Surrogate-model predictions

We ran ML-predicted r2SCAN+rVV10 on a tetragonal InBi(001)/defect chalcopyrite ZnAl$_2$Se$_4$(001) junction (remark: this method failed a lab check: work of separation) and found that its interfacial work of separation is 0.43 J m⁻².
We ran ML-predicted r2SCAN+rVV10 on P-3m1 SiTe2(10-10) on Fd-3m Si(111) (remark: this method failed a lab check: work of separation) and found that its interfacial work of separation is 1.77 J m⁻².
When a monoclinic Hf$_2$Te(001)/monoclinic TiO(001) junction is calculated with ML-predicted r2SCAN+rVV10, the interfacial work of separation is 1.66 J m⁻².
We ran ML-predicted r2SCAN+rVV10 on a fcc Pt(111)/C40 TaGe$_2$(10$\bar{1}$0) junction and found that its interfacial work of separation is 4 J m⁻².
When P-31m Ta2N(0001) on P63mc GaN(10-10) is calculated with ML-predicted r2SCAN+rVV10 (remark: this method failed a lab check: work of separation), the interfacial work of separation is 4.12 J m⁻².
We ran ML-predicted r2SCAN+rVV10 on the CuPd(110)/AlPO$_4$(10$\bar{1}$2) interface (remark: this method failed a lab check: a work of adhesion's change between two substrates) and found that its interfacial work of separation is 0.56 J m⁻².
When a rhombohedral Ni$_3$S$_2$(10$\bar{1}$1)/rhombohedral LaCuO$_2$(01$\bar{1}$2) junction is calculated with ML-predicted r2SCAN+rVV10 (remark: this method failed a lab check: work of separation), the interfacial work of separation is 0.89 J m⁻².
We ran ML-predicted r2SCAN+rVV10 on a cubic Pd$_3$Sn(100)/trigonal Ta$_2$C(10$\bar{1}$0) junction and found that its interfacial work of separation is 5.05 J m⁻².
We ran ML-predicted r2SCAN+rVV10 on P4/mmm K2PtCl4(001) on P63mc CdS(10-10) and found that its interfacial work of separation is 0.28 J m⁻².
When P4/mmm TaRu(111) on Cmcm NbB(001) is calculated with ML-predicted r2SCAN+rVV10, the interfacial work of separation is 4.47 J m⁻².
We ran ML-predicted r2SCAN+rVV10 on a WC-type MoP(0001)/rhombohedral KNdS$_2$(0001) junction (remark: this method failed a lab check: work of separation) and found that its interfacial work of separation is 0.57 J m⁻².
We ran ML-predicted r2SCAN+rVV10 on a bcc W(110)/rhombohedral RbSmO$_2$(10$\bar{1}$4) junction (remark: this method failed a lab check: work of separation) and found that its interfacial work of separation is 1.2 J m⁻².
When R-3c Ga2O3(10-11) on R-3m B6O(10-11) is calculated with ML-predicted r2SCAN+rVV10, the interfacial work of separation is 3.77 J m⁻².
We ran ML-predicted r2SCAN+rVV10 on a tetragonal Pd$_4$S(110)/defect chalcopyrite ZnAl$_2$Se$_4$(100) junction (remark: this method failed a lab check: work of separation) and found that its interfacial work of separation is 1.25 J m⁻².
We ran ML-predicted r2SCAN+rVV10 on Fm-3m TaC(100) on P4132 Nb3Al2C(100) and found that its interfacial work of separation is 3.23 J m⁻².
When a cubic Na$_2$S(110)/trigonal BaSb$_2$O$_6$(10$\bar{1}$1) junction is calculated with ML-predicted r2SCAN+rVV10, the interfacial work of separation is 0.78 J m⁻².
We ran ML-predicted r2SCAN+rVV10 on a cubic TiW(100) [bcc (100)]/rutile IrO$_2$(101) junction and found that its interfacial work of separation is 5.33 J m⁻².
When a cubic ScPd$_3$(110)/orthorhombic Cr$_3$C$_2$(001) junction is calculated with ML-predicted r2SCAN+rVV10, the interfacial work of separation is 3.61 J m⁻².
We ran ML-predicted r2SCAN+rVV10 on a cubic TaC(100)/β-CdUO$_4$(010) junction (remark: this method failed a lab check: work of separation) and found that its interfacial work of separation is 1.72 J m⁻².
When a γ′-Cu$_3$Al(100)/hexagonal Zr$_5$Ge$_3$(10$\bar{1}$0) junction is calculated with ML-predicted r2SCAN+rVV10, the interfacial work of separation is 3.3 J m⁻².
We ran ML-predicted r2SCAN+rVV10 on a rhombohedral RbLaO$_2$(0001)/trigonal CaO$_2$H$_2$(0001) junction and found that its interfacial work of separation is 0.28 J m⁻².
We ran ML-predicted r2SCAN+rVV10 on a cubic LiZn(111)/hexagonal SrIn$_2$P$_2$(0001) junction (remark: this method failed a lab check: work of separation) and found that its interfacial work of separation is 2.27 J m⁻².
We ran ML-predicted r2SCAN+rVV10 on a monoclinic Y$_2$GeO$_5$(20$\bar{1}$)/tetragonal Ca$_2$ZnN$_2$(110) junction and found that its interfacial work of separation is 1.25 J m⁻².
When P4/mmm FePt(101) on R-3m RbDyO2(0001) is calculated with ML-predicted r2SCAN+rVV10 (remark: this method failed a lab check: work of separation), the interfacial work of separation is 0.41 J m⁻².
When the CuPd(110)/CoSi$_2$(111) interface is calculated with ML-predicted r2SCAN+rVV10 (remark: this method has passed no lab check, and failed one on pairs that react), the interfacial work of separation is 3.69 J m⁻².
We ran ML-predicted r2SCAN+rVV10 on Fd-3m YPt2(110) on I-42m V3S(100) and found that its interfacial work of separation is 3.29 J m⁻².
When a tetragonal Mo$_5$Si$_3$(100)/orthorhombic CaAg(111) junction is calculated with ML-predicted r2SCAN+rVV10, the interfacial work of separation is 2.3 J m⁻².
When Fm-3m NbN(100) on Fm-3m DyH2(111) is calculated with ML-predicted r2SCAN+rVV10, the interfacial work of separation is 2.06 J m⁻².
We ran ML-predicted r2SCAN+rVV10 on I4/mmm Ca4As2O(001) on F-43m ZrCoBi(100) and found that its interfacial work of separation is 1.67 J m⁻².
We ran ML-predicted r2SCAN+rVV10 on a Heusler Co$_2$MnSn(100)/tetragonal Ba$_2$Nb$_5$O$_9$(001) junction and found that its interfacial work of separation is 2.89 J m⁻².
We ran ML-predicted r2SCAN+rVV10 on Fm-3m SrS(100) on P4/nmm SnO(001) and found that its interfacial work of separation is 0.28 J m⁻².
When a bcc Ta(110)/tetragonal HgCdTe$_2$(112) [zincblende (110)] junction is calculated with ML-predicted r2SCAN+rVV10 (remark: this method failed a lab check: work of separation), the interfacial work of separation is 2.16 J m⁻².